Approximate values from a learned model for real and hypothetical materials

* orthorhombic In1 Pd9 Y2 (Cmmm, #65): ML-r²SCAN ρ × λ (worst axis) 24.3 ×10⁻¹⁶ Ω m²